crystal & space group & case & method & remark & result \\
\hline
melt-quenched amorphous 51.5La2O3·48.5HfO2 & - & - & ML-r2SCAN+rVV10 & a learned potential made the glass & elastic modulus (E) 93 GPa \\
triclinic Fr2Zn2SeO3 & P1 & - & ML-GW (G0W0@r2SCAN) & - & predicted electronic band gap 3.84 eV \\
cubic NpO2 & Fm-3m & - & ML-r2SCAN and HSE06 & - & total (electronic + ionic) dielectric constant 18.9 \\
SO & I4/mmm & (110) surface & ML-r2SCAN+rVV10 & - & E_surf 0.11 J m⁻² \\
In0.5625Ga0.4375As/In0.375Ga0.625As0.875P0.125 on GaAs(001) & - & - & ML-HSE06+SOC & this method failed a lab check & ΔE_c (In0.375Ga0.625As0.875P0.125 relative to In0.5625Ga0.4375As) 0.15 eV \\
orthorhombic Ac2OGa & Imma & - & ML-r2SCAN & - & plasma frequency 2.52 eV \\
film of cubic CuCl(110) on perovskite YScO3(100) & - & - & ML-r2SCAN+rVV10 with HSE06 band edges & - & ΔE_v (CuCl relative to YScO3) 2.14 eV \\
Sn3Si/amorphous ZrO2, interfacial oxygen 4.5 nm⁻² & - & - & ML-r2SCAN & a learned potential made the glass & unrelaxed work of separation 2.54 J m⁻² \\
monoclinic Mg3Sc2Ru2 & C2/m & - & ML-r2SCAN & - & plasma frequency 3.33 eV \\
orthorhombic Ca3Cu4Si4 & Immm & (011) facet & an ML model of the study of adsorption in HSE06 (starting from r2SCAN's structures) & - & E_ad of S using HSE06 -2.13 eV \\
monoclinic K2Mo3O10 & C2/c & - & ML-r2SCAN & without LO-TO splitting & top zone-centre optical mode 979 cm-1 \\
In0.5Ga0.5As0.9375P0.0625/InAlAs (In fraction 0.5625) heterostructure (substrate: Al0.375Ga0.625As(001)) & - & - & ML-HSE06+SOC & this method failed a lab check & ΔE_c (In0.5625Al0.4375As relative to In0.5Ga0.5As0.9375P0.0625) 0.36 eV \\